ML-PBEsol gives Sr3Y6In6Cu3Pd7 (P4/mbm) a bulk resistivity at room temperature of 65 μΩ-cm.